Approximate values: calculated results with some random noise added.

In the case of a silicon divacancy (VSi–VSi) in zinc-blende SiC (remark: v_Si–v_Si(0) can rearrange into a lower defect; v_Si–v_Si(-2) can rearrange into a lower defect), the (0/-2) transition level below the conduction band from approximate HSE is 0.59 eV.
For Na as an interstitial at the interface of Ge on Si(111) (1.95×10¹⁴ per cm²), the interface segregation energy E_seg with respect to bulk Ge expected from approximate HSE is about -0.1 eV.
The approximate HSE binding energy of the complex for neutral pair from neutral constituents (energy released on pairing) for a Si–Sn defect pair (SiGa–SnIn) in CuAu-type In0.5Ga0.5As (alloy in an ordered configuration) is about -0.83 eV.
The approximate HSE migration energy barrier E_m parallel to the (0 0 1) plane for W_i diffusion in rutile TiO2 (No. 136, +6 charge state) is about 1.62 eV.
Using approximate HSE, we find that the metastable (+5/+4) transition level below the conduction band for a C–Mo defect pair (CO–MoIn) in bixbyite In2O3 (No. 206) (remark: a level of C_O–Mo_In may be missing) is 2.0 eV.
Method: approximate r²SCAN+rVV10 with HSE06 band edges; property: barrier height Φ_Bp; structure: the tetragonal Mn2Au(001)/tetragonal tungsten trioxide (001) interface (remark: this method failed a lab check: a barrier's change between two metals on one substrate); value: about 2.23 eV.
Entry for a Fe–Sn defect pair (FeGa–SnGa) in wurtzite GaN (No. 186): approximate HSE binding energy of the complex for neutral pair from neutral constituents (energy released on pairing) = 0.28 eV.
With exchange and correlation described by approximate r²SCAN, the energy of segregation to the interface from within GaN for interfacial In occupying Al or Ga lattice sites in the AlN/GaN(0001) heterostructure (0.71×10¹⁴/cm²) is -0.26 eV.
The approximate HSE value of the binding energy of the complex for neutral pair from neutral constituents (energy released on pairing) for B on Si's site next to Ga on Si's site in diamond cubic Si (Fd-3m) is -0.01 eV.
Entry for the ScZn/4H-SiC(0001) metal-semiconductor junction (remark: this method failed its lab check): approximate r²SCAN with HSE06 band edges barrier height Φ_Bp = 1.9 eV.
Within approximate r²SCAN+rVV10 with HSE06 band edges, the conduction-band offset (CaI2 minus SnS) for CaI2 on SnS comes to about 0.57 eV.
The approximate HSE prediction for the interface segregation energy E_seg with respect to bulk Ge of Zn in place of Ge or Si at the interface of Ge on Si(110) (1.59×10¹⁴ per cm²) is 0.05 eV.
According to approximate HSE, the binding energy of the complex for neutral pair from neutral constituents (energy released on pairing) for an Y–vacancy defect pair (YSn–VO) in romarchite (SnO) (remark: Y_Sn–v_O(+1) has rearranged away from the named sites) equals 0.0 eV.
Q: What is the approximate r²SCAN+rVV10 with HSE06 band edges conduction-band offset (Sr3Sn2O7 minus Ge) for Cmcm Sr3Sn2O7(100) on Fd-3m Ge(100)? A: about -0.6 eV.
Density functional theory with approximate PBE0 puts the binding energy of the complex for (C_N–Ga_Al)[+1] from C_N[+1] + Ga_Al[0] (energy released on pairing) for a C–Ga defect pair (CN–GaAl) in wurtzite AlN at about -0.31 eV.
We report the approximate HSE06 + SOC valence-band offset (In0.9375Al0.0625P minus In0.8125Al0.1875P) for the interface of InxAl1−xP (x = 0.9375) with InxAl1−xP (x = 0.8125) (substrate: InP(001)) as about 0.1 eV.
As for sample 3 of Si0.5Ge0.5 contacted by amorphous Ti0.50(Si,Ge)0.50 with the Si atom at site 2 of plane 2 (adjacent to 2 Ge and 2 Si) replaced by Al, the change in electron Schottky barrier height with approximate r²SCAN (Ansatz, unrelaxed) comes out at about 0.47 eV.
Applied to a Σ7(123) grain boundary in Cu with C at interstitial site 2, approximate r²SCAN (VASP, on a learned potential's structure, coarse mesh) gives the average segregation energy per defect as about -0.72 eV.
